Task: estimate the ML-r2SCAN+rVV10 shifted to the HSE06 gap result for trigonal LaLi2KSb2 (P-3m1, #164).
Answer: birefringence at 589 nm 0.53

Task: estimate the ML-r2SCAN+rVV10 shifted to the HSE06 gap result for tetragonal BeSrI4 (I4_1/a, #88).
Answer: birefringence at 589 nm 0.0149

Q: What does ML-r2SCAN+U shifted to the HSE06 gap give for MgCrSF5 (C222)?
A: The birefringence at 589 nm is 0.243.

Task: estimate the ML-r2SCAN shifted to the HSE06 gap result for monoclinic Ba8SiGeN8 (P2_1, #4).
Answer: birefringence at 589 nm 0.119

Q: What does ML-r2SCAN shifted to the HSE06 gap give for trigonal BeYbAsO5 (P3_221, #154)?
A: The birefringence at 589 nm is 0.031.

Q: What does ML-r2SCAN+rVV10 shifted to the HSE06 gap give for trigonal Cd5O6H2 (P-3m1, #164)?
A: The birefringence at 589 nm is 0.058.

Task: estimate the ML-r2SCAN+rVV10 shifted to the HSE06 gap result for monoclinic CuSr2SbO (P2_1/m, #11).
Answer: birefringence at 589 nm 1.02

Task: estimate the ML-r2SCAN shifted to the HSE06 gap result for rhombohedral B2P2O7F2 (R-3, #148).
Answer: birefringence at 589 nm 0.0241

Q: What does ML-r2SCAN+rVV10 shifted to the HSE06 gap give for rhombohedral Sn2SiO6 (R3c, #161)?
A: The birefringence at 589 nm is 0.039.

Task: estimate the ML-r2SCAN shifted to the HSE06 gap result for Mg3CrCu6Sn3Se11S3 (P-1).
Answer: birefringence at 589 nm 0.44

Task: estimate the ML-r2SCAN+U shifted to the HSE06 gap result for trigonal Mo4Fe4Sr9Ba3O28 (P3, #143).
Answer: birefringence at 589 nm 0.27

Q: What does ML-r2SCAN+rVV10 shifted to the HSE06 gap give for triclinic Rb3Cs2Po3H5Se2 (P1, #1)?
A: The birefringence at 589 nm is 0.73.

Task: estimate the ML-r2SCAN+U shifted to the HSE06 gap result for triclinic MoSc2MgO6 (P1, #1).
Answer: birefringence at 589 nm 0.141

Q: What does ML-r2SCAN+U+rVV10 shifted to the HSE06 gap give for MnSn3Br8 (R-3m)?
A: The birefringence at 589 nm is 0.122.

Task: estimate the ML-r2SCAN+rVV10 shifted to the HSE06 gap result for monoclinic NpY4Rb4PS12 (P2_1/c, #14).
Answer: birefringence at 589 nm 0.147

Q: What does ML-r2SCAN shifted to the HSE06 gap with spin–orbit coupling give for Cs2MgBiSbPd (P21212)?
A: The birefringence at 589 nm is 0.85.

Q: What does ML-r2SCAN+rVV10 shifted to the HSE06 gap give for tetragonal BiLi3Br6 (P4_2/m, #84)?
A: The birefringence at 589 nm is 0.034.

Task: estimate the ML-r2SCAN shifted to the HSE06 gap result for monoclinic RuK3Sr2O6 (C2/m, #12).
Answer: birefringence at 589 nm 0.075

Task: estimate the ML-r2SCAN+rVV10 shifted to the HSE06 gap result for triclinic Rb2CsSbF6 (P1, #1).
Answer: birefringence at 589 nm 0.035

Q: What does ML-r2SCAN+U+rVV10 shifted to the HSE06 gap give for monoclinic PbCaF4 (C2, #5)?
A: The birefringence at 589 nm is 0.0156.

Q: What does ML-r2SCAN shifted to the HSE06 gap give for orthorhombic NiTh2Ba2O8 (Pnma, #62)?
A: The birefringence at 589 nm is 0.137.

Task: estimate the ML-r2SCAN shifted to the HSE06 gap with spin–orbit coupling result for orthorhombic MgLa2O2Se2 (Ibam, #72).
Answer: birefringence at 589 nm 0.110

Task: estimate the ML-r2SCAN+rVV10 shifted to the HSE06 gap result for triclinic C16H16F3IO4 (P-1, #2).
Answer: birefringence at 589 nm 0.26

Q: What does ML-r2SCAN+rVV10 shifted to the HSE06 gap give for tetragonal Ca4Sb2Te (I-42d, #122)?
A: The birefringence at 589 nm is 0.075.